At the ML-r2SCAN meta-GGA level, monoclinic Li2Mg3Si2 (space group P2/m, No. 10) shows a shear modulus G of 37.8 GPa.